The following values are all machine-learning estimates of the named functional's results, rather than calculations or measurements. Some random noise has been added.

For an interface holding 5.7 atoms/nm² of B between Al3Sc(111) and HfSi(210) (FeB type) (remark: this method has passed no lab check, and failed one on pairs that react), we find the ML-r2SCAN+rVV10 interfacial work of separation to be 2.6 J/m2.
For reference, the ML-DFT-HSE06 trap binding energy (last interstitial only, all species neutral, positive if trapped) for an extra O atom between lattice sites added to the vacancy-centred In3V cluster in diamond cubic Si (Fd-3m) is 2.0 eV.
At the ML-DFT-HSE06 level, the interstitial trapping energy (energy before capture minus energy after, neutral charge states throughout) for diamond-cubic germanium (Fd3̄m) containing one Co atom in an interstitial position attached to the vacancy-centred As3V cluster is 3.07 eV.
What does ML-DFT-r2SCAN give for the impurity-modified work of separation of Cu(111) on Ga2O3(010) (β-gallia structure) with 10.9 atoms of O per square nanometre where the two meet (remark: not checked against measurements)? 0.9 J/m2.
Entry for a vacancy whose nearest neighbours include two Sn in diamond-cubic Ge (Fd-3m) with Pt at an interstitial site attached: ML-DFT-HSE06 attachment energy (one extra neutral interstitial joining a neutral cluster, positive if bound) = about 3.01 eV.
For the Bi(0001)/Sc-terminated ScB2(0001) (aluminium diboride type) stack with 1.4e15 atoms/cm² of S between the layers (remark: not checked against measurements), we find the ML-DFT-r2SCAN relaxed separation work (lower of the values for leaving the impurity on the film or on the substrate) to be 0.02 J/m2.
For a vacancy with one Al and two Mg on neighbouring lattice sites in diamond cubic Si (Fd-3m, #227) (remark: all defects neutral), the cumulative binding energy expected from ML-DFT-HSE06 is 5.0 eV.
With the ML-DFT-HSE06 functional, the binding energy (positive if they attract) (between neutral defects) for a vacancy–tellurium defect pair (VO–TeO) in monoclinic HfO₂ (P2₁/c, monoclinic) works out to about 1.49 eV.
ML-r2SCAN+rVV10 predicts the interfacial work of separation for Pt(111) bonded to SrF2(110) (fluorite type) with F impurities at 5.7e14 cm⁻² in between (remark: this method failed a lab check: a work of adhesion's change between two substrates) to be about 0.7 J/m2.
Modelling TiN(110) (rock salt type) coated with Ta(110), with 3.4 atoms of Cl per square nanometre at the boundary (remark: this method has passed no lab check, and failed one on pairs that react) with ML-r2SCAN+rVV10, one finds that the relaxed film-substrate work of separation is 1.8 J/m2.
